Source of all values: a machine-learned model estimating the named method's output, not calculations or measurements. Some random noise has been added.

System: Sn (100) in contact with Li2O (111) (antifluorite structure) across an interface containing 4.3 atoms of Cr per square nanometre (remark: this method failed a lab check: a work of adhesion's change between two substrates); functional: estimated r²SCAN+rVV10; relaxed work of adhesion: 0.7 J m-2.
The estimated DFT-HSE06 prediction for the binding energy (positive if they attract) (between neutral defects) of a substitutional Hf dopant neighboring interstitial Ni (Hf_Ge–Ni_i) in diamond-cubic germanium (#227) is 1.0 eV.
At the estimated DFT-r2SCAN level, the work of separation (relaxed, with the impurity staying on whichever surface gives the lower energy) for WSi-terminated W5Si3 (110) (W5Si3 structure) coated with Al3Sc (111), with 0.85 ML of F at the boundary (remark: not checked against measurements) is about 0.56 J m-2.
With estimated DFT-HSE06, the interstitial trapping energy for the vacancy-centred Zn4V cluster in diamond-cubic Ge (Fd-3m) with the Co interstitial attached (remark: all defects neutral) is 1.21 eV.
Estimated r²SCAN+rVV10 predicts the relaxed film-substrate work of separation for W (110) bonded to YF3 (001) (β-YF3 structure) with C at an areal density of 9.2 nm^-2 in between (remark: this method failed a lab check: a work of adhesion's change between two substrates) to be 0.8 J m-2.
Estimated DFT-r2SCAN interface segregation energy (lowest-energy interface site minus semiconductor bulk site) for the As_Si substitutional defect placed at the a-Y2Zr2O7-on-Si3Ge (001) interface (remark: an idealized interface; a learned potential made the glass): -0.2 eV.
The estimated DFT-HSE06 data give the binding energy of the complex for neutral pair from neutral constituents (> 0 is attractive) for a C–Br defect pair (C<sub>i</sub>–Br<sub>Ge</sub>) in Ge as 1.67 eV.
Result for an interface holding H at a coverage of 0.62 ML between Cu (111) and ZnTiO3 (0001) (ilmenite structure) (remark: this method failed a lab check: a work of adhesion's change between two substrates), estimated r²SCAN+rVV10 level, work of separation (relaxed, with the impurity staying on whichever surface gives the lower energy): 0.77 J m-2.
Next is the Hf interstitial at an interface site in the ScNiSi/Si (001) stack (remark: an idealized interface), where estimated DFT-r2SCAN puts the dopant segregation energy (best interface site relative to the semiconductor interior, negative if the interface is preferred) at -1.70 eV.
This section concerns the Au (111)/TiSi2 (010) (C49 structure) junction incorporating S at 13.6 atoms per nm² (remark: not checked against measurements), whose relaxed adhesion energy (work per area to split the interface, minimized over which surface keeps the impurity) in estimated DFT-r2SCAN is 0.51 J m-2.
[estimated r²SCAN+rVV10] The relaxed work of separation (impurity left on the energetically preferred surface) for Ti-terminated TiB2 (0001) (aluminium diboride structure) coated with Bi (0001), with 1.57 ML of O at the boundary (remark: this method has passed no lab check, and failed one on pairs that react) is 0.4 J m-2.
Turning to C on O's site next to Si on Be's site in wurtzite BeO (P63mc), the estimated DFT-HSE06 binding energy (positive if they attract) (between neutral defects) amounts to about 5.39 eV.
Question: For the Sb_O-Mo_Zr associate in monoclinic ZrO2 (P2_1/c, #14), what is the binding energy (positive if they attract) (between neutral defects) in estimated DFT-HSE06? Answer: 1.5 eV.
Within the estimated DFT-r2SCAN approximation, the interface segregation energy for F at an interstitial site at an interface site in the V (bcc)/Si (110) stack (remark: an idealized interface) takes the value about -1.2 eV.
In the case of a Sc–vacancy defect pair (Scᵢ–V(Zn)) in wurtzite zinc oxide (P6₃mc, no. 186), the binding energy (positive means attraction) for neutral defects from estimated DFT-HSE06 is about 7.3 eV.
Using estimated DFT-HSE06, we find that the E_bind (energy released on pairing) for neutral defects for the Si-Al pair (Si_O–Al_Cu) in copper(I) oxide (Pn-3m, No. 224) is 0.9 eV.
Property: trapping energy (energy released when the neutral cluster binds one more neutral interstitial); system: a single Cu interstitial bound to a single In4V defect in diamond cubic Si; estimated DFT-HSE06 value: 1.38 eV.
With exchange and correlation described by estimated DFT-HSE06, the pair binding energy (neutral defects, energy cost of separating the pair) for the nitrogen-palladium pair (N_i–Pd_Si) in zinc-blende SiGe (long-range-ordered alloy) is about 1.2 eV.
